Formula & Symmetry & Method & Lowest plasmon [eV] \\
\hline
Hf2IrAl3 & P63/mmc, No. 194 & ML-r²SCAN & 18.9 \\